Surrogate-model predictions

When the H_i-Ni_i pair in polar orthorhombic HfO2 is calculated with surrogate HSE06 (remark: shallow levels aren't counted), the transition level above valence band (+3/+2) is 2.26 eV.